In place of calculations or measurements, all entries below give a machine-learned model's estimate of what the named method would yield. Some random noise has been added.

Method: estimated HSE06; property: total binding energy; structure: the vacancy-centred Bi2InV cluster in Ge (remark: all defects neutral); value: about 3.92 eV.
Evaluating the binding energy of the complex (neutral defects, positive means attraction) for vanadium at the Si position paired with the N interstitial in zinc-blende Si<sub>0.5</sub>Ge<sub>0.5</sub> (long-range-ordered alloy) with estimated HSE06 gives 2.6 eV.
Using estimated HSE06, we find that the binding energy (positive = bound) for neutral pair from neutral constituents for Ru incorporated on the Hf sublattice adjacent to Ge incorporated on the Si sublattice in hafnium silicate (HfSiO4) (I41/amd, tetragonal) is 0.7 eV.
For reference, the estimated HSE06 binding energy of the complex (isolated defects minus complex) for neutral pair from neutral constituents for the Ca–P complex (Ca_Zn–P_S) in cubic zinc sulphide is 0.69 eV.
For a system consisting of the Mg(0001)/ZrC(001) interface after the addition of C impurities at 4.9e14 cm⁻² (remark: this method has passed no lab check, and failed one on pairs that react), the estimated r2SCAN+rVV10 relaxed work of separation is 1.4 J/m2.
Property: work of adhesion (energy per area to part the interface into relaxed surfaces, leaving the impurity where the energy is lower); system: Sn(100) on LiF(001) with 5.6e14 H atoms per square centimetre trapped beneath the film (remark: this method failed a lab check: a work of adhesion's change between two substrates); estimated r2SCAN+rVV10 value: about 0.3 J/m2.
Method: estimated HSE06; property: interstitial-to-cluster binding energy; structure: Ge containing one Ag atom in an interstitial position attached to the BV cluster (remark: all defects neutral); value: about 3.6 eV.
Going by estimated HSE06, the binding energy (neutral defects, positive = bound) for Ba on Sn's site next to interstitial F in rutile SnO2 (P42/mnm) should be 1.3 eV.
With the estimated HSE06 functional, the trap binding energy (last interstitial only, all species neutral, positive if trapped) for diamond cubic Si (Fd-3m) containing Pt at an interstitial site attached to the dopant-decorated vacancy Ge4V works out to about 3.96 eV.
We consider a fluorine–chromium defect pair (F_O–Cr_i) in baddeleyite (ZrO2), for which the estimated HSE06 binding energy E_b (positive = bound) for neutral pair from neutral constituents is about 0.4 eV.
Within estimated HSE06, the total complex binding energy (summed formation energies of the neutral constituents minus that of the neutral cluster) for a dopant-vacancy complex of composition In2SbV in diamond cubic silicon (Fd-3m) comes to 5.5 eV.
The entry for Sb substituting for Ge at the interface between CaGe (CrB type) and Ge(110) (remark: an idealized interface) records the estimated r²SCAN interface segregation energy as -1.33 eV.
Within estimated r²SCAN, the best-site segregation energy (interface minus semiconductor interior) for the Se-on-Si substitution located at the SiGe(110)/Hf5Si3 boundary (remark: an idealized interface) comes to -2.67 eV.
The estimated HSE06 binding energy E$_{b}$ (neutral defects, energy cost of separating the pair) for a pair made of an oxygen self-interstitial and a sulfur-for-oxygen substitution in anatase titania is about 0.93 eV.
As for a Sc–Ga defect pair (Sc_i–Ga_Si) in zinc-blende SiGe (ordered alloy phase), the association energy for neutral pair from neutral constituents (isolated defects minus complex) with estimated HSE06 comes out at about 2.1 eV.
Modelling the Y–Sn complex (Y_Ge–Sn_Ge) in α-Ge with estimated HSE06, one finds that the binding energy (energy cost of separating the pair) for neutral defects is 0.6 eV.
Applied to ML MoTe2 with an added B atom on top of the layer sitting right next to As substituting for Te (remark: all defects neutral), estimated HSE06 gives the binding energy as 1.5 eV.
